ML-r2SCAN gives Ca6Sc6Al14In2Ga3Pt9 (Amm2) a Drude plasma energy ħΩ_p of 3.0 eV.

ML-HSE06 predicts that SrAg$_2$O$_2$ (I4$_1$/amd) has an electronic part of the relative permittivity (ε$_{el}$) of 4.9.

ML-HSE06 + SOC gives Al$_{0.0625}$Ga$_{0.9375}$As$_{0.5625}$Sb$_{0.4375}$/In$_{0.0625}$Al$_{0.9375}$As$_{0.5625}$Sb$_{0.4375}$, strained to GaSb (001) (remark: this method failed a lab check) a valence band discontinuity ΔE$_v$ (positive if higher in Al$_{0.0625}$Ga$_{0.9375}$As$_{0.5625}$Sb$_{0.4375}$) of 0.4 eV.

ML-r²SCAN, from the Fermi surface gives Y$_4$BiSe$_3$ (I4/mmm) an average plasma frequency ω$_p$ of 4.6 eV.

ML-DD-RSH-CAM predicts that bismuth on the oxygen site in PdSe$_2$O$_5$ (C2/c) (remark: further charges may be stable) has a trap level E$_t$ − E$_v$ (+/0) of 2.2 eV.

ML-HSE06 gives PuB$_2$O$_6$ (C2/c) an estimated energy band gap of 3.2 eV.

ML-r²SCAN+rVV10 gives Cs$_2$Mg$_3$I$_8$ (Cm) a shear modulus G of 6 GPa.

ML-r²SCAN+rVV10 with HSE06 band edges gives TbMg(100) [Pm-3m]/ZnGa$_2$Se$_4$(100) [I-4] (remark: this method failed a lab check; 4f levels left out) an n-type Schottky barrier height of 0.7 eV.

ML-PBEsol predicts that Ti$_4$InNi$_3$Bi$_8$ (Cmm2) has an estimated energy band gap of 0.0 eV.

ML-r²SCAN+rVV10 with HSE06 band edges predicts that CuS(0001) [P6$_3$/mmc]/ZrGeTe$_4$(010) [Cmc2$_1$] (remark: this method failed a lab check) has an n-type Schottky barrier height of 0.2 eV.

ML-r²SCAN+rVV10 predicts that amorphous Sr$_{17}$As$_{18}$Te$_{27}$Se$_{38}$ (at.%) (remark: a learned potential made the glass) has a formation energy per atom (E$_{form}$) of -0.4 eV atom⁻¹.

an ML model of the study of a defect (r²SCAN+rVV10, against HSE06's band edges) gives a chlorine interstitial in ordered Hg$_{0.25}$Cd$_{0.75}$S (P-43m) (remark: further charges may be stable) a mid-gap defect formation energy in the most favourable chemical-potential limit of 1.9 eV.

ML-r2SCAN predicts that amorphous (ZnO)$_{0.39}$(SnO$_2$)$_{0.352}$(In$_2$O$_3$)$_{0.138}$(Al$_2$O$_3$)$_{0.119}$ (remark: a learned potential made the glass) has a DC dielectric constant of 14.

ML-PBEsol+U gives Er$_2$Re$_2$O$_7$ (Fd-3m) an electronic part of the relative permittivity (ε$_{el}$) of 6.4.

ML-HSE06 predicts that RbLaI$_4$ (C2/c) has an estimated energy band gap of 3.9 eV.

ML-r²SCAN+rVV10 with HSE06 band edges gives Rh(001) on top of wurtzite-structured AlN(10−10) an n-type Schottky barrier height of 3.4 eV.